Estimates, from a fitted model

Each compound, then its ML-estimated melting point T_m [K]
Tl4NCl = 645
IF3 = 355
Ba₂Na = 712
CeAs5 = 1201
I₆K₂Se = 658
C₂CoEr = 1961
Cl₉Sb₅ = 471
K₈PbSe₆ = 1027